Estimates for ideal, clean interfaces

Compound	Functional	Remark	Result
ErNiSb(110) covered by Y2C(10-14)	estimated r²SCAN+rVV10	this method failed a lab check: work of separation	work per unit area to separate the interface into two free surfaces 1.94 J m⁻²
IrSi(010) covered by PdHg(101)	estimated r²SCAN+rVV10	-	work per unit area to separate the interface into two free surfaces 2.62 J m⁻²
AlInAs2(112) [zincblende (110)] covered by Bi2Al4O9(100)	estimated r²SCAN+rVV10	-	work per unit area to separate the interface into two free surfaces 0.72 J m⁻²
BaF2(111) covered by Ag(110)	estimated r²SCAN+rVV10	this method failed a lab check: work of separation	work per unit area to separate the interface into two free surfaces 0.44 J m⁻²
P-3m1 PtTe2(0001) on P-62m Pt2Ge(10-10)	estimated r²SCAN+rVV10	-	work per unit area to separate the interface into two free surfaces 1.32 J m⁻²
SrSn(001) covered by Tl(0001)	estimated r²SCAN+rVV10	-	work per unit area to separate the interface into two free surfaces 0.89 J m⁻²
Pt(001) on W2C(101) (ζ-Fe2N structure)	estimated r²SCAN+rVV10	this method has passed no lab check, and failed one on pairs that react	reversible work per unit area to separate the interface into two free surfaces 4.91 J m⁻²
HfC(100) covered by NbTe4(100)	estimated r²SCAN+rVV10	-	work per unit area to separate the interface into two free surfaces 0.8 J m⁻²
rhombohedral CuAlO2(01-12) covered by SrBi2O4(100)	estimated r²SCAN+rVV10	-	work per unit area to separate the interface into two free surfaces 0.63 J m⁻²
Fddd Sc2Se3(001) on Pnma Cd2GeAs4(001)	estimated r²SCAN+rVV10	-	work per unit area to separate the interface into two free surfaces 0.49 J m⁻²
AgCoO2(0001) covered by MgNb2O6(100)	estimated r²SCAN+rVV10	-	work per unit area to separate the interface into two free surfaces 1.62 J m⁻²
Pa-3 MgTe2(100) on R-3m B(01-12)	estimated r²SCAN+rVV10	-	work per unit area to separate the interface into two free surfaces 2.04 J m⁻²